A fitted model's guesses for possibly hypothetical materials (not simulated directly)

[ML-DFT (r2SCAN)] Mn3PdSi (P2_12_12_1, no. 19): formation energy from the elements = -0.3 eV/atom
[ML-DFT (r2SCAN)] Na8Co8SnRh6 (Cc, no. 9): formation energy from the elements = 0.1 eV/atom
[ML-DFT (r2SCAN)] SrInZnSi2 (Imm2, no. 44): formation energy from the elements = -0.3 eV/atom
[ML-DFT (r2SCAN)] SrYbGe4N7 (P6_3mc, no. 186): formation energy from the elements = -0.6 eV/atom
[ML-DFT (r2SCAN)] Zn7Be8ReS16 (P1, no. 1): formation energy from the elements = -0.9 eV/atom
[ML-r2SCAN+rVV10] K3MgIn3Br8 (R-3m): formation energy from the elements = -1.4 eV/atom
[ML-DFT (r2SCAN)] LiRhF6 (R-3): formation energy from the elements = -2.0 eV/atom
[ML-DFT (r2SCAN)] LaFeIr4 (Pmma, no. 51): formation energy from the elements = -0.4 eV/atom
[ML-DFT (r2SCAN)] LaRh3Ge2 (P63/mmc): formation energy from the elements = -0.9 eV/atom
[ML-DFT (r2SCAN)] Ti10Zn6C (P-31m, no. 162): formation energy from the elements = -0.3 eV/atom
[ML-DFT (r2SCAN)] ScTiIn (P4/nmm, no. 129): formation energy from the elements = -0.3 eV/atom
[ML-r2SCAN+rVV10] In2TiS5 (R3c, no. 161): formation energy from the elements = -1.0 eV/atom